Properties predicted by machine learning for known or invented materials.

Calculations on Li2VO2F (space group C2/m) with ML-r2SCAN+U yield a mean electron effective mass of 4.0 m_e.
Calculations on SnO₂–Bi₂O₃–Al₂O₃ glass (64.9 mol% SnO₂, 23.6 mol% Bi₂O₃, 11.5 mol% Al₂O₃) with ML-r2SCAN+rVV10 (remark: a learned potential made the glass) yield a density of 6.92 g/cm³.
With ML-r2SCAN+rVV10, we obtain for orthorhombic Cd₂AsBr (space group #70) a mean electron effective mass of 0.135 m_e.
Calculations on monolayer HfS2 on Mo(110) with ML-r2SCAN+rVV10 with HSE06 band edges (remark: this method failed a lab check) yield an electron barrier of 0.41 eV.
With ML-r2SCAN+rVV10, we obtain for amorphous Sn32As20P42Ga6 (remark: a learned potential made the glass) a Young's modulus of 52.2 GPa.
With ML-r2SCAN+rVV10, we obtain for amorphous Ni50La27Sr15Ba8 oxide (remark: a learned potential made the glass) a formation energy of -2.52 eV/atom.
Calculations on a (11-2)-oriented surface of triclinic ordered Ga₀.₅Al₁.₅O₃ (space group #2) (from the bulk band edges) with ML-HSE yield an ionization energy of 8.60 eV.
With ML-r2SCAN+U+rVV10, we obtain for monoclinic FeZn₂(AlO₃)₂ (space group #12) a hole mass of 16.3 m_e.
With ML-optB86b-vdW, we obtain for tetragonal ZnSnBi₂ (space group #122) an estimated band gap of 0.00 eV.
Calculations on the (210) surface of ScNb8 (space group I4/mmm) with ML-r²SCAN yield a surface energy of 2.14 J/m2.
With ML-r²SCAN, we obtain for a Hf₃In electrode on amorphous Al₂O₃ (remark: a learned potential made the glass; this method failed a lab check) an effective work function of 3.74 eV.
With ML-r²SCAN, we obtain for the diamond(110)–Yb interface an interface energy of 3.35 J/m².
Calculations on SiO₂–SrO–Sc₂O₃ glass (63.9 mol% SiO₂, 31.4 mol% SrO, 4.7 mol% Sc₂O₃) with ML-HSE (remark: a learned potential made the glass) yield an estimated gap with tail states of 5.56 eV.
Calculations on orthorhombic niobium oxynitride (space group #29) with ML-r²SCAN yield a formation energy of -1.92 eV/atom.
Calculations on tetragonal DyPa₂Co₄NiC₃ (space group #123) with ML-r²SCAN yield a phonon-limited resistivity at 300 K of 35.3 μΩ cm.
Calculations on I4/mcm CoSn₂(100) covered by P4₂/mnm GeO₂(100) with ML-r2SCAN+rVV10 (remark: this method failed a lab check) yield a work of separation of 0.60 J/m².